Formula & Space group & Case & Theory & Remark & Result \\
\hline
Sr(OH)F & Pmn21 & - & ML-DFT-HSE06 & - & estimated electronic band gap 6.43 eV \\
bcc tantalum & - & dilute-limit Ba incorporation & ML-DFT-r2SCAN & - & enthalpy of solution from the pure element 5.01 eV \\
LiSr$_{2}$NTe (001) surface & P4/mmm, #123 & - & ML-DFT-r2SCAN & - & surface energy σ 0.61 J/m^2 \\
TiTe$_{8}$Pt$_{7}$S$_{32}$ & P6$_{3}$/mmc, #194 & Te self-interstitial (Te$_{i}$) & ML-r2SCAN+rVV10 with HSE06 band edges & further charges may be stable & (0/1+) defect level above the top of the valence band 0.88 eV \\
Dy2HfCu2O6 & P-1 & - & ML-DFT-r2SCAN & - & average electron effective mass 0.87 m_e \\
V$_{2}$Ga$_{5}$/CdZnTe$_{2}$(001) stack & - & - & ML-r2SCAN with HSE06 band edges & this method failed a lab check & Schottky barrier to the conduction band 0.65 eV \\
I4/mmm Ba2HfS4(001) on I-42d SiO2(110), fit 2 & - & - & ML-r2SCAN+rVV10 with HSE06 band edges & - & valence band offset (Ba$_{2}$HfS$_{4}$ relative to SiO$_{2}$) 2.79 eV \\
Cm AlGa3N4(010) [wurtzite (11-20)] on Fm-3m TaN(100) & - & - & ML-r2SCAN+rVV10 & this method failed a lab check & ideal work of separation 2.59 J/m^2 \\
BL TaSe$_{2}$ & - & - & ML-r2SCAN+rVV10 & this method failed a lab check & W$_{sep}$ 0.359 J/m^2 \\
Hf5NbMoC4 & Pmmm & - & ML-DFT-r2SCAN & - & estimated electronic band gap 0.00 eV \\
K$_{5}$MnZrNbO$_{5}$F$_{6}$ & P4, #75 & - & ML-r2SCAN+U & - & average electron effective mass 1.87 m_e \\
CoAl(110) on top of LaScO$_{3}$(010) & - & - & ML-r2SCAN+rVV10 & this method failed a lab check & ideal work of separation 1.44 J/m^2 \\
C$_{11}$H$_{10}$O$_{4}$ & P$\bar{1}$, #2 & - & ML-DFT-r2SCAN & - & average electron effective mass 6.3 m_e \\
B solute in Ta at 800 K & - & - & ML-DFT-r2SCAN & - & ΔG$_{seg}$ at grain boundaries -2.56 eV \\
NiAl(110) on top of BeO(11$\bar{2}$0) & - & - & ML-r2SCAN+rVV10 & this method failed a lab check & ideal work of separation 0.58 J/m^2 \\
In0.6875Al0.3125As0.5625Sb0.4375/InAs on InAs(001) & - & - & ML-HSE06+SOC & this method failed a lab check & conduction band offset (InAs relative to In$_{0.6875}$Al$_{0.3125}$As$_{0.5625}$Sb$_{0.4375}$) -0.62 eV \\